A fitted model's guesses (not first-principles results).

When a solid solution of fluorine in copper at a temperature of 850 K is calculated with ML-DFT (r2SCAN), the free energy of segregation to grain boundaries is -0.90 eV.
We ran ML-DFT (r2SCAN) on a solid solution of sulfur in copper at a temperature of 700 K and found that its free energy of segregation to grain boundaries is -0.96 eV.
We ran ML-DFT (r2SCAN) on a solid solution of antimony in gold at a temperature of 700 K and found that its free energy of segregation to grain boundaries is -0.34 eV.
We ran ML-DFT (r2SCAN) on a solid solution of osmium in tantalum at a temperature of 550 K and found that its free energy of segregation to grain boundaries is -0.38 eV.
When a solid solution of hydrogen in iridium at a temperature of 900 K is calculated with ML-DFT (r2SCAN), the free energy of segregation to grain boundaries is -0.53 eV.
We ran ML-DFT (r2SCAN) on a solid solution of gold in platinum at a temperature of 650 K and found that its free energy of segregation to grain boundaries is -0.16 eV.
When a solid solution of calcium in copper at a temperature of 700 K is calculated with ML-DFT (r2SCAN), the free energy of segregation to grain boundaries is -1.35 eV.
When a solid solution of lithium in aluminum at a temperature of 900 K is calculated with ML-DFT (r2SCAN), the free energy of segregation to grain boundaries is -0.20 eV.
We ran ML-DFT (r2SCAN) on Sb in hcp Co at 500 K and found that its free energy of segregation to grain boundaries is -0.61 eV.
When a solid solution of arsenic in copper at a temperature of 650 K is calculated with ML-DFT (r2SCAN), the free energy of segregation to grain boundaries is -0.60 eV.
We ran ML-DFT (r2SCAN) on a solid solution of bismuth in copper at a temperature of 900 K and found that its free energy of segregation to grain boundaries is -1.00 eV.
We ran ML-DFT (r2SCAN) on a solid solution of nitrogen in molybdenum at a temperature of 600 K and found that its free energy of segregation to grain boundaries is -2.15 eV.
We ran ML-DFT (r2SCAN) on a solid solution of niobium in cobalt at a temperature of 550 K and found that its free energy of segregation to grain boundaries is -0.55 eV.
When Te in Al at 900 K is calculated with ML-DFT (r2SCAN), the free energy of segregation to grain boundaries is -1.07 eV.
When Nb in Co at 600 K is calculated with ML-DFT (r2SCAN), the free energy of segregation to grain boundaries is -0.55 eV.
When Na in Au at 650 K is calculated with ML-DFT (r2SCAN), the free energy of segregation to grain boundaries is -0.23 eV.